Cd2Ga2SiO6(OH)2 (I-42m) / ML-DFT (r2SCAN) / static dielectric constant 7.9